Estimates, from a fitted model

For each compound: ML-estimated E_g [eV]; ML-estimated total thermal conductivity [W m⁻¹ K⁻¹]; ML-estimated compression modulus [GPa]; ML-estimated optical dielectric constant; ML-estimated volume per atom [Å³ per atom]
KZn4As3O12, 4.0 2.3 63 2.92 13.77
Ba4Ge2PdSe6S4, 1.8 0.9 35.6 5.7 28.0
TbCoTe3, 0.09 1.2 53 15.5 25.4
Rb3InP2, 1.2 1.1 20.1 5.6 35.5
GaP0.61Sb0.39, 1.5 13 76 11.1 23.2
In2Co5Bi14O29, 2.1 1.2 70 5.5 14.82
LiTiAg3Se4, 1.7 0.63 35.6 5.9 24.1
Ca9H13BrN, 3.4 2.6 45.5 4.00 14.38